Estimated by a model fitted to DFT

C (Fd-3m), interstitial Fe atoms in charge state +1, diamond-cubic; surrogate r2SCAN; energy barrier for diffusion (excluding formation) 1.83 eV